Machine-learning estimates for real and hypothetical materials (not calculations).

compound; space group; case; method; remark; result
Sr4PtO6; R-3c; (11-20) surface, from the bulk band edges; ML-r²SCAN; -; ionization energy 3.35 eV
(113) Ca5 In4 Pd1 surface; No. 123; -; ML-r²SCAN; -; work function 3.11 eV
Sc5Si3/c-BN(001); -; -; ML-r²SCAN; -; interface energy 2.57 J/m²
Mn1 N3 O12 Sr1 Ti1; No. 9; -; ML-r2SCAN+U; without LO-TO splitting; highest zone-center phonon frequency 1413 cm-1
Bi1 I3; No. 62; -; ML-r2SCAN+rVV10; -; mean electron effective mass 0.87 m_e
Al3Sc(111) in contact with Hf-terminated orthorhombic perovskite-type SrHfO3(101); -; -; ML-r2SCAN+rVV10 with HSE06 band edges; -; electron barrier 2.01 eV
amorphous Hf58Ta42 oxide; -; -; ML-r2SCAN+rVV10; a learned potential made the glass; density 8.76 g/cm³
(10-10) Cr1 O8 Rb1 S2 surface; No. 147; from the bulk band edges; ML-HSE; -; ionization energy 9.13 eV
a-S6Se22Te16W56; -; -; ML-r2SCAN+rVV10; a learned potential made the glass; density 11.42 g/cm³
(013) Cu3 O3 Y1 surface; No. 56; -; ML-r²SCAN; -; surface energy 0.82 J/m2
Ag1 Cs5 O4; No. 12; -; ML-DD-r2SCANH with spin-orbit coupling; -; predicted band gap 3.22 eV
K3 Li1 Mg1 P14; No. 1; -; ML-r²SCAN; -; electronic permittivity by r2SCAN 4.97
Cr2Sn(H2P2O7)2·2H2O; No. 2; -; ML-r2SCAN+U and HSE06; -; electronic permittivity 2.56
LaAg2Te3; P6/mmm; neutral Te vacancy, Te-rich; ML-r²SCAN; -; formation energy 0.82 eV
Ca2 Cd3 Cu18 Li12 O40; No. 225; O_i migration, path: the easiest; ML-r2SCAN on a learned potential's paths; -; migration barrier 1.17 eV
Pmn21 Cu3AsS4(110) on C2/c BiVO4(010); -; -; ML-r2SCAN+rVV10 with HSE06 band edges; -; valence offset (film less substrate) 2.13 eV